TlCaF3 in R3m by ML-DFT-r2SCAN (remark: without LO-TO splitting) -> highest-frequency Γ mode without LO–TO splitting 389 cm-1
CdKCsF4 in I4mm by ML-DFT-r2SCAN -> formation enthalpy -2.77 eV/atom
ZrMgKF7 in Cmcm by ML-DFT-r2SCAN -> G 30.7 GPa
BaMg6O17As4 in R-3m by ML-DFT-r2SCAN -> effective mass of electrons 0.45 m_e
HfMgScInS7 in P2/c by ML-G0W0 with spin-orbit coupling -> predicted bandgap 2.29 eV
monolayer WSSe (S side down) on Al(111) by ML-r2SCAN+rVV10 with HSE06 band edges (remark: this method failed a lab check) -> Schottky barrier Φn 0.38 eV
wurtzite-type ZnO (11−20) with a Sr (001) overlayer by ML-r2SCAN+rVV10 (remark: this method failed a lab check) -> work of separation (WoS) 1.63 J/m²
AlP0.6875As0.3125/Ge0.96875Si0.03125 heterostructure, pseudomorphic on GaAs(001) by ML-HSE06 with spin–orbit coupling (remark: this method failed a lab check) -> conduction band offset ΔEc (positive if lower in AlAs0.3125P0.6875) 0.32 eV
crystalline VReN2 on amorphous ZrO2 by ML-DFT-r2SCAN (remark: a learned potential made the glass; this method failed a lab check) -> effective work function of the metal on the dielectric 3.93 eV
Bi2ReTi3La3O13 in P-1 by ML-r2SCAN+U and HSE06 -> ε∞ 6.75
CrHf3Te6Se2 in R-3m, (20-25) facet by ML-DFT-r2SCAN -> WF 5.15 eV
Mg5NaGe2Sb in P42/mnm by ML-DFT-HSE06 -> formation enthalpy -0.32 eV/atom
ScZn/GaP (110) by ML-DFT-r2SCAN -> γ_int -0.85 J/m²
AlAs/In0.1875Ga0.8125As0.3125P0.6875 heterostructure, pseudomorphic on InP(001) by ML-HSE06 with spin–orbit coupling (remark: this method failed a lab check) -> conduction band offset ΔEc (positive if lower in AlAs) -0.16 eV
cubic CdSe (110) with a tetragonal Ba2OTe (001) overlayer by ML-r2SCAN+rVV10 (remark: this method failed a lab check) -> work of interfacial separation 0.38 J/m²
AlCu4Si in P3m1 by ML-DFT-r2SCAN -> predicted bandgap 0.00 eV
Sc2RbF7 in Cmmm by ML-DFT-r2SCAN -> static relative permittivity 9.1
SrAlF5 in Immm by ML-r2SCAN+U -> effective mass of electrons 0.55 m_e
amorphous IGZO (Zn:In:Ga = 58:23:19) by ML-r2SCAN+rVV10 (remark: a learned potential made the glass) -> E_form -1.69 eV/atom
Ni3Ge5TeSe13 in P63/m by ML-r2SCAN+rVV10 -> K0 27.6 GPa
Zn(VH3)CO3 in Pna21, O interstitial by ML-DFT-HSE06 (remark: further charges may be stable) -> (0/+1) defect level above the top of the valence band 0.86 eV
Os2CdBa3O9 in P-3m1 by ML-DFT-r2SCAN -> effective mass of electrons 3.3 m_e
amorphous zirconium tantalum yttrium hafnium oxide (Zr0.36Ta0.27Y0.19Hf0.18O2.04) by ML-r2SCAN with HSE06's shift (remark: a learned potential made the glass; this method failed a lab check) -> predicted Tauc gap 4.96 eV
Bi3Ga2O8 in P21/c by ML-GW (G0W0 from HSE06) -> predicted bandgap 1.71 eV
ordered Sn0.75Si0.25O2 in I-42m, Sn-site Sb by ML-r2SCAN with HSE06 band edges (remark: further charges may be stable) -> (0/+1) defect level above the top of the valence band 3.30 eV
Zn3Mg2Te3S3 in Pmmn, for T = 300 K by ML-DFT-r2SCAN -> lattice contribution to thermal conductivity in the isotopically pure limit 4.2 W/(m·K)
Tl3Ti9Zr6Sr8Br3O50 in P1 by ML-DFT-HSE06 -> ε∞ 4.17
sulfur(II) fluoride in C2/m by ML-r2SCAN+rVV10 -> K0 13.6 GPa
Pd3Mo in Pmmn, (0 0 1) facet by ML-DFT-r2SCAN -> WF 4.92 eV
I-42d CuAlS2(110) on P63/mmc InGaO3(11-20) by ML-r2SCAN+rVV10 (remark: this method failed a lab check) -> work of interfacial separation 1.47 J/m²
Pnma NiSi(001) on I4/mmm In(001) by ML-r2SCAN+rVV10 (remark: this method failed a lab check) -> work of interfacial separation 1.80 J/m²
In3GaSb4 in I-42m, Ga and In on each other's sites, charge: 0 by ML-r2SCAN+rVV10 -> antisite pair formation energy (nearby sites) -0.04 eV